Machine-learning estimates, not calculations

Q: What does ML-predicted HSE06 give for the nearest-neighbour pair of the H interstitial and the C_i defect in wurtzite GaN (P63mc)?
A: The binding energy (positive if they attract) (C_i(-1) + H_i(+1) → C_i–H_i(0)) is 2.42 eV.

Q: What does ML-predicted HSE06 give for a complex of In substituting for Hf and a N interstitial in baddeleyite-type HfO2?
A: The association energy for In_Hf(-1) + N_i(+1) → In_Hf–N_i(0) is 0.59 eV.